These calculated values have been blurred a little, so none is exact

[approximate DFT-HSE06] 3C-gallium monophosphide, Te atom occupying a P lattice site next to a vacancy on the P sublattice (remark: Te_P–v_P can rearrange into a lower defect; v_P can rearrange into a lower defect): pairing energy (positive if bound) for Te_P¹⁺ + V_P¹⁺ → (Te_P-V_P)²⁺ = 0.02 eV
[approximate DFT-r2SCAN] Ni (nickel) (space group Fm-3m), vacancy-assisted diffusion of substitutional Si on Ni sites, fcc: 3D migration barrier = 1.59 eV